Estimated by a model fitted to DFT

- α-Al2O3, C-on-Al substitution next to one Cl atom in an interstitial position: ML-predicted HSE06 (remark: shallow levels aren't counted) -3/-4 level relative to the VBM 6.82 eV
- monoclinic HfO2, extra Cu atom between lattice sites adjacent to the Fe_Hf substitutional defect: ML-HSE06 (remark: shallow levels aren't counted) energy of the +2/+1 transition above the valence band top 0.81 eV